According to ML-r²SCAN+rVV10, the Ta$_2$Se/α-In$_2$Se$_3$ monolayer (tetrahedral In down) contact has a unrelaxed work of separation of 0.31 J/m².

According to ML-r²SCAN+rVV10, the WSi$_2$(110)/HfSe$_2$ monolayer contact has a unrelaxed work of separation of 0.77 J/m².

At the ML-r²SCAN+rVV10 level, monolayer WSi2N4 on RuAl(110) shows a unrelaxed work of separation of 0.41 J/m².

At the ML-r²SCAN+rVV10 level, the Ca$_2$N/PdSe$_2$ monolayer contact shows a unrelaxed work of separation of 2.68 J/m².

According to ML-r²SCAN+rVV10, the Re(0001)/PbI$_2$ monolayer contact has a unrelaxed work of separation of 0.68 J/m².

According to ML-r²SCAN+rVV10, the VS$_2$/ZrS$_3$ monolayer contact has a unrelaxed work of separation of 0.29 J/m².

At the ML-r²SCAN+rVV10 level, monolayer HfS2 on Cd(0001) shows a unrelaxed work of separation of 0.52 J/m².

According to ML-r²SCAN+rVV10, the TiN(100)/Sb$_2$Te$_3$ monolayer contact has a unrelaxed work of separation of 0.70 J/m².

At the ML-r²SCAN+rVV10 level, the TiS$_2$/WSSe monolayer (Se side down) contact shows a unrelaxed work of separation of 0.30 J/m².

According to ML-r²SCAN+rVV10, monolayer BiOCl on CoSi2(111) has a unrelaxed work of separation of 0.26 J/m².

According to ML-r²SCAN+rVV10, monolayer Bi2Se3 on PdTe2 has a unrelaxed work of separation of 0.30 J/m².

At the ML-r²SCAN+rVV10 level, the NiSi$_2$(111)/ZrS$_3$ monolayer contact shows a unrelaxed work of separation of 0.37 J/m².

According to ML-r²SCAN+rVV10, the Td-WTe$_2$/GaSe monolayer contact has a unrelaxed work of separation of 0.23 J/m².

According to ML-r²SCAN+rVV10, monolayer MoSe2 on TaSe2 has a unrelaxed work of separation of 0.32 J/m².

According to ML-r²SCAN+rVV10, monolayer ZrS3 on ZrTe2 has a unrelaxed work of separation of 0.27 J/m².

According to ML-r²SCAN+rVV10, the NiSi$_2$(110)/TiS$_3$ monolayer contact has a unrelaxed work of separation of 0.56 J/m².